Formula; Method; Remark; VBO (first layer relative to the second layer) [eV]
CaTi0.75Sn0.25O3/PbGeO3 heterostructure, (001) orientation, at the in-plane lattice constant of NaSbO3; an ML model of a dielectric-dependent hybrid + SOC; this method failed a lab check; -1.05